Output of a DFT surrogate (not calculations):

Sc2Zr5In (space group Amm2); ML-DFT-r2SCAN; unscreened free-carrier plasma energy ħω_p 2.09 eV
Zr2Ir3Co (space group P63/mmc); ML-DFT-r2SCAN; unscreened free-carrier plasma energy ħω_p 2.69 eV
tetragonal V₃Ge₂ (space group I4/mmm, No. 139); ML-r²SCAN+rVV10; unscreened free-carrier plasma energy ħω_p 2.35 eV
orthorhombic La₃Nd₂Au₁₀ (space group Imma, No. 74); ML-DFT-r2SCAN; unscreened free-carrier plasma energy ħω_p 3.18 eV
trigonal Ac₂LaCu₄Ni₄ (space group P3₁21, No. 152); ML-DFT-r2SCAN; unscreened free-carrier plasma energy ħω_p 2.79 eV
tetragonal LaMg₉Pt₂ (space group I4₁/amd, No. 141); ML-DFT-r2SCAN; unscreened free-carrier plasma energy ħω_p 2.77 eV
orthorhombic Ti₃WRh₂ (space group Cmmm, No. 65); ML-DFT-r2SCAN; unscreened free-carrier plasma energy ħω_p 3.45 eV
orthorhombic V₄Mn₃Ru (space group Pnn2, No. 34); ML-DFT-r2SCAN; unscreened free-carrier plasma energy ħω_p 3.76 eV
monoclinic La₂₈Zn₅Cu₈Pt₁₁ (space group Cm, No. 8); ML-DFT-r2SCAN; unscreened free-carrier plasma energy ħω_p 1.61 eV
Y2Pd4La3Ge (space group P-4m2); ML-DFT-r2SCAN; unscreened free-carrier plasma energy ħω_p 2.67 eV
cubic V₃Ti₅ (space group Im3̄m, No. 229); ML-DFT-r2SCAN; unscreened free-carrier plasma energy ħω_p 4.34 eV
orthorhombic Zr₃SnN (space group Cmcm, No. 63); ML-DFT-r2SCAN; unscreened free-carrier plasma energy ħω_p 3.35 eV
cubic NaNd (space group Fd3̄m, No. 227); ML-DFT-r2SCAN; unscreened free-carrier plasma energy ħω_p 2.28 eV
monoclinic NiTe₂ (space group C2, No. 5); ML-r²SCAN+rVV10; unscreened free-carrier plasma energy ħω_p 3.28 eV
La2Cu2Ga (space group C2/c); ML-DFT-r2SCAN; unscreened free-carrier plasma energy ħω_p 2.53 eV
monoclinic Hf₃TiNb₄Co₂Pt₁₂ (space group P2/m, No. 10); ML-DFT-r2SCAN; unscreened free-carrier plasma energy ħω_p 3.15 eV